About these data: all values are estimated by a machine-learned model of the named method and are neither calculated nor measured. Some random noise has been added.

The table lists the estimated HSE06 interstitial-to-cluster binding energy for the defect in Ge (Fd-3m) made by adding the Cr_i defect to the dopant-decorated vacancy Sb4V (remark: all defects neutral) as about 1.5 eV.
Entry for one Sb atom in place of a host Si atom next to S at a site normally held by Si in SiGe: estimated HSE06 binding energy (drop in energy from two distant neutral defects to one neutral pair) = 0.4 eV.
Evaluating the relaxed adhesion energy (work per area to split the interface, minimized over which surface keeps the impurity) for RuAl(110) on YOF(0001) (rhombohedral oxyfluoride structure) with S at 0.19 monolayer coverage where the two meet (remark: this method failed a lab check: a work of adhesion's change between two substrates) with estimated r2SCAN+rVV10 gives 0.4 J/m².
For reference, the estimated HSE06 neutral-pair binding energy (positive when the pair is more stable than its separate neutral parts) for one Co atom in an interstitial position immediately neighbouring Sn occupying one Ge site in Ge is about 0.2 eV.
What does estimated HSE06 give for the pairwise binding energy of a pair of adjacent defects in CdTe comprising the Cl_i defect and interstitial vanadium (remark: all defects neutral)? 2.1 eV.
Modelling a defect pair in zircon, ZrSiO4 with a single As atom replacing O next to the Bi-on-O substitution with estimated HSE06, one finds that the neutral-state binding energy is about 1.6 eV.
We consider substitutional Pd on the N site as a nearest neighbour of the Ga_Si substitutional defect in orthorhombic Si2N2O, for which the estimated HSE06 binding energy (cost of moving the two defects far apart, all species neutral) is about 1.6 eV.
For a system consisting of the Os/Si(001) interface with an interstitial W atom (remark: an idealized interface), the estimated r2SCAN segregation energy per dopant atom is -2.7 eV.
Method: estimated r2SCAN+rVV10; property: interfacial work of separation (both surfaces relaxed, impurity retained by the one that binds it more strongly); structure: a film of Rh(111) on monoclinic tungsten trioxide-type WO3(010) with C impurities at 7.2e14 cm⁻² at the interface (remark: this method failed a lab check: a work of adhesion's change between two substrates); value: 0.8 J/m².
For interstitial Zn with Cl occupying one Te site as its nearest neighbour in zinc-blende ZnTe (remark: all defects neutral), the binding energy expected from estimated HSE06 is about 0.55 eV.
Question: For SiO2(101) (α-cristobalite structure) coated with Ag(111), with H at a dose of 4.9e14 cm^-2 at the boundary (remark: this method failed a lab check: a work of adhesion's change between two substrates), what is the relaxed work of separation (cost per unit area of detaching the film, with the impurity on the more favourable face) in estimated r2SCAN+rVV10? Answer: 0.46 J/m2.
Estimated HSE06 puts the binding energy (cost of moving the two defects far apart, all species neutral) for a complex of Co at a site normally held by Ge and one Bi atom in place of a host Ge atom at nearest-neighbour separation in germanium at about 1.64 eV.
If estimated r2SCAN is used for the Ni(001)/rock salt-type MgO(001) stack with 10.1 C atoms per square nanometre between the layers (remark: not checked against measurements), the resulting interfacial work of separation is about 0.2 J/m2.
In this work, the segregation energy per dopant atom for Bi at a site normally held by Si sitting between the Ni2Ga3 (relaxed from COD 7221118) film and the Si(110) surface (remark: an idealized interface) at the estimated r2SCAN level is -1.13 eV.
Estimated r2SCAN dopant segregation energy (best interface site relative to the semiconductor interior, negative if the interface is preferred) for the YH2/Si(001) heterointerface hosting the Zn_Si substitutional defect (remark: an idealized interface): about -1.6 eV.
